ML estimates for known or invented materials (not simulated directly):

crystalline RhW/a-SiO₂ stack | ML-r²SCAN (remark: a learned potential made the glass; this method failed a lab check) | metal gate effective work function 4.53 eV